None of the values below was calculated or measured; each is a machine-learned estimate of what the named method would yield. Some random noise has been added.

According to surrogate DFT-HSE06, the total association energy (energy released when the vacancy and all dopants come together, all species neutral) for the C3V complex in diamond-cubic Ge (Fd-3m, cubic) equals 0.4 eV.
The surrogate DFT-HSE06 result for the stepwise interstitial binding energy of an extra molybdenum atom between lattice sites attached to a vacancy decorated with three Te on adjacent substitutional sites in α-germanium (remark: all defects neutral) is 1.3 eV.
What does surrogate DFT-r2SCAN give for the interfacial segregation energy (energy at the preferred interface site, taking the semiconductor interior as zero) of the Te_Si substitutional defect at the Sr/SiGe (100) interface (remark: an idealized interface)? -5.0 eV.
The surrogate r2SCAN+rVV10 work of separation (relaxed separated slabs minus the joined interface, per unit area, with the impurity on its preferred side) for W (110) on TaN-terminated Ta2N (10-11) with 11.3 carbon atoms per square nanometre between them (remark: this method has passed no lab check, and failed one on pairs that react) is 3.97 J/m2.
Surrogate DFT-r2SCAN predicts the relaxed separation work for the Ta (110)/Sc2O3 (110) interface after the addition of carbon at 3/4 monolayer coverage (remark: not checked against measurements) to be 0.8 J/m2.
For the Sn (100)-on-WB (110) interface carrying chlorine at 13.4 atoms per nm² (remark: this method has passed no lab check, and failed one on pairs that react), surrogate r2SCAN+rVV10 gives the relaxed separation energy per unit area as 1.4 J/m2.
[surrogate DFT-HSE06] The binding energy E<sub>b</sub> for neutral pair from neutral constituents (positive = bound) for the (N<sub>O</sub>–La<sub>Ce</sub>) defect complex in ceria (CeO<sub>2</sub>) (Fm-3m) is about -0.2 eV.
The surrogate DFT-HSE06 prediction for the trapping energy (energy released when the neutral cluster binds one more neutral interstitial) of interstitial manganese added to a complex of one vacancy and four Sb on adjoining lattice sites in Si is 1.0 eV.
Checked the surrogate DFT-HSE06 binding energy (neutral pair relative to its separate neutral parts, positive if bound) for a defect pair in 1L WS2 with an added ruthenium atom on top of the layer next to an added chlorine atom on top of the layer and got about 3.87 eV.
Estimated pairing energy (neutral pair from neutral constituents, positive if bound) for S_i–Co_i in zinc-blende GeSi (long-range-ordered alloy) (surrogate DFT-HSE06): 1.33 eV.
In the surrogate DFT-HSE06 description of the Hf-Au pair (Hf_Si–Au_i) in zincblende Si0.5Ge0.5 (F-43m, atomically ordered alloy), the pair binding energy (neutral defects, positive if bound) is about 2.26 eV.
For reference, the surrogate DFT-HSE06 binding energy (positive if they attract) (between neutral defects) for Ba on Si's site next to Co on Ge's site in zinc-blende SiGe (F-43m, an ordered alloy) is about 1.8 eV.
In this work, the segregation energy per atom (most stable interface position minus a position inside the semiconductor) for the VGe2/Si (110) heterointerface hosting an interstitial ruthenium atom (remark: an idealized interface) at the surrogate DFT-r2SCAN level is about -2.4 eV.
